# Neural-network predictions for materials that may not exist

When a β-Al₁.₂₅In₀.₅Ga₀.₂₅O₃/β-(In₀.₁₂₅Ga₀.₈₇₅)₂O₃ heterostructure on β-Al₀.₂₅In₀.₂₅Ga₁.₅O₃(2̄01) is calculated with an ML model of a dielectric-dependent hybrid + spin-orbit coupling (remark: this method failed a lab check), the electron barrier from the first layer into the second is -0.68 eV. When a β-(Al₀.₂₅Ga₀.₇₅)₂O₃/β-Al₁.₂₅In₀.₅Ga₀.₂₅O₃ heterostructure on β-Ga₂O₃(2̄01) is calculated with an ML model of a dielectric-dependent hybrid + spin-orbit coupling (remark: this method failed a lab check), the electron barrier from the first layer into the second is 0.29 eV. When a La₀.₅Bi₀.₅ScO₃/Sr₀.₅Pb₀.₅HfO₃ heterostructure on LaInO₃(001) is calculated with an ML model of a dielectric-dependent hybrid + spin-orbit coupling (remark: this method failed a lab check), the electron barrier from the first layer into the second is 0.56 eV. We ran an ML model of a dielectric-dependent hybrid + spin-orbit coupling on a SrZrO₃/Ba₀.₅Ca₀.₅SnO₃ heterostructure on PbZrO₃(001) (remark: this method failed a lab check) and found that its electron barrier from the first layer into the second is -2.44 eV. When K0.5Ag0.5SbO3/NaTaO3 on SrTiO3(001) is calculated with an ML model of a dielectric-dependent hybrid + spin-orbit coupling (remark: this method failed a lab check), the electron barrier from the first layer into the second is 2.56 eV. When a Ba₀.₅Sr₀.₅Sn₀.₂₅Ge₀.₇₅O₃/Ba₀.₅Sr₀.₅Sn₀.₂₅Ti₀.₇₅O₃ heterostructure on Ba₀.₅Sr₀.₅Sn₀.₂₅Ti₀.₇₅O₃(001) is calculated with an ML model of a dielectric-dependent hybrid + spin-orbit coupling (remark: this method failed a lab check), the electron barrier from the first layer into the second is 1.53 eV. When CaHf0.25Sn0.75O3/SrSnO3 on BaSnO3(001) is calculated with an ML model of a dielectric-dependent hybrid + spin-orbit coupling (remark: this method failed a lab check), the electron barrier from the first layer into the second is -1.06 eV. We ran an ML model of a dielectric-dependent hybrid + spin-orbit coupling on a CaZr₀.₇₅Ti₀.₂₅O₃/K₀.₅Na₀.₅SbO₃ heterostructure on LaAl₀.₇₅In₀.₂₅O₃(001) (remark: this method failed a lab check) and found that its electron barrier from the first layer into the second is -2.89 eV. When a Ba₀.₅Sr₀.₅ZrO₃/Ba₀.₅Sr₀.₅TiO₃ heterostructure on PrScO₃(001) is calculated with an ML model of a dielectric-dependent hybrid + spin-orbit coupling (remark: this method failed a lab check), the electron barrier from the first layer into the second is -1.52 eV. We ran an ML model of a dielectric-dependent hybrid + spin-orbit coupling on a β-Al₀.₂₅In₀.₂₅Ga₁.₅O₃/β-AlInO₃ heterostructure on β-AlGaO₃(010) (remark: this method failed a lab check) and found that its electron barrier from the first layer into the second is -0.03 eV. When a NaSbO₃/Sr₀.₅Pb₀.₅Sn₀.₇₅Ge₀.₂₅O₃ heterostructure on SrTiO₃(001) is calculated with an ML model of a dielectric-dependent hybrid + spin-orbit coupling (remark: this method failed a lab check), the electron barrier from the first layer into the second is 1.10 eV. We ran an ML model of a dielectric-dependent hybrid + spin-orbit coupling on an Y₀.₅Bi₀.₅InO₃/KTaO₃ heterostructure on LaAlO₃(001) (remark: this method failed a lab check) and found that its electron barrier from the first layer into the second is -1.45 eV. When an AgTaO₃/KTaO₃ heterostructure on SrTiO₃(001) is calculated with an ML model of a dielectric-dependent hybrid + spin-orbit coupling (remark: this method failed a lab check), the electron barrier from the first layer into the second is -0.19 eV. When a β-(In₀.₁₂₅Ga₀.₈₇₅)₂O₃/β-(Al₀.₆₂₅Ga₀.₃₇₅)₂O₃ heterostructure on β-Ga₂O₃(2̄01) is calculated with an ML model of a dielectric-dependent hybrid + spin-orbit coupling (remark: this method failed a lab check), the electron barrier from the first layer into the second is 1.06 eV. When an YAlO₃/PbSnO₃ heterostructure on LaAl₀.₇₅Y₀.₂₅O₃(001) is calculated with an ML model of a dielectric-dependent hybrid + spin-orbit coupling (remark: this method failed a lab check), the electron barrier from the first layer into the second is -2.98 eV. When a Ba₀.₅Ca₀.₅GeO₃/AgTaO₃ heterostructure on SrTiO₃(001) is calculated with an ML model of a dielectric-dependent hybrid + spin-orbit coupling (remark: this method failed a lab check), the electron barrier from the first layer into the second is 1.69 eV.